# Neural-network predictions for possibly hypothetical materials (not calculations)

Si/In0.625Al0.375As0.1875P0.8125 heterojunction, pseudomorphic on InP(001) by ML-HSE06 + spin-orbit coupling (remark: this method failed a lab check) → electron barrier from the first layer into the second 0.8 eV
AlAs0.9375Sb0.0625/AlAs0.75P0.25 heterojunction, pseudomorphic on GaAs(001) by ML-HSE06 + spin-orbit coupling (remark: this method failed a lab check) → electron barrier from the first layer into the second -0.1 eV